# Predictions of a model fitted to DFT for possibly hypothetical materials

hexagonal ScB2(11-20)/tetragonal AlInP2(001) [zincblende (100)] interface by ML-r²SCAN+rVV10 (remark: this method failed a lab check) -> work of separation 2.15 J/m2
CoFeGeNb in F-43m, cubic by ML-r2SCAN meta-GGA -> predicted E_g 0.00 eV